crystal	method	remark	result
KTaO3/LaGa0.5Sc0.5O3 on SrTiO3(001)	an ML model of a dielectric-dependent hybrid+SOC	this method failed a lab check	Ev(KTaO3) - Ev(LaGa0.5Sc0.5O3) -0.17 eV
PbTiO3/K0.5Na0.5TaO3 on SrTiO3(001)	an ML model of a dielectric-dependent hybrid+SOC	this method failed a lab check	Ev(PbTiO3) - Ev(K0.5Na0.5TaO3) 1.36 eV
KNb0.75Ta0.25O3/PbZrO3 heterojunction, strained to SrZr0.75Sn0.25O3 (001)	an ML model of a dielectric-dependent hybrid+SOC	this method failed a lab check	Ev(KTa0.25Nb0.75O3) - Ev(PbZrO3) -0.56 eV
BaTi0.5Hf0.5O3/Ba0.5Pb0.5Hf0.75Ge0.25O3 heterojunction, strained to Ba0.5Sr0.5Hf0.75Sn0.25O3 (001)	an ML model of a dielectric-dependent hybrid+SOC	this method failed a lab check	Ev(BaHf0.5Ti0.5O3) - Ev(Ba0.5Pb0.5Hf0.75Ge0.25O3) -0.39 eV
β-Al1.25In0.25Ga0.5O3/β-Ga1.5Al0.5O3 heterojunction, strained to β-Al0.5In0.25Ga1.25O3 (001)	an ML model of a dielectric-dependent hybrid+SOC	this method failed a lab check	Ev(β-Al1.25In0.25Ga0.5O3) - Ev(β-Al0.5Ga1.5O3) -0.24 eV
SrSnO3/KTaO3 heterojunction, strained to Ba0.5Pb0.5ZrO3 (001)	an ML model of a dielectric-dependent hybrid+SOC	this method failed a lab check	Ev(SrSnO3) - Ev(KTaO3) -0.53 eV
SrGe0.25Sn0.75O3/KTaO3 heterojunction, strained to K0.5Ag0.5Ta0.75Sb0.25O3 (001)	an ML model of a dielectric-dependent hybrid+SOC	this method failed a lab check	Ev(SrSn0.75Ge0.25O3) - Ev(KTaO3) -0.19 eV
PbSnO3/BiScO3 heterojunction, strained to SrTiO3 (001)	an ML model of a dielectric-dependent hybrid+SOC	this method failed a lab check	Ev(PbSnO3) - Ev(BiScO3) -0.31 eV